Estimates, from a fitted model

For each compound: ML-estimated Young's modulus [GPa]; ML-estimated Debye characteristic temperature [K]
Nd4Mn2Co0.679Ni0.291Si4 | 120 314
Gd6Y2ErVO16 | 169 411
Ba2AgAs3 | 70 226
LaZnFeN (P4/nmm, No. 129) | 124 319
Ba3Ti2C2O3 | 100 301
NbP2 | 280 601
MoH8S5O5 | 17.3 245
CrCuMo | 230 424
Ti0.92V0.08C | 461 914
Zr2Co4Ge5 | 223 419
Ti0.5Nb0.5C | 502 841
CsSrYbZrO5 | 129 353
Ho2InGe0.8P1.2 | 98 247
Ni4.27Zn1.73 | 180 403
RbCsO | 18.9 132
Nb7Fe6 | 227 402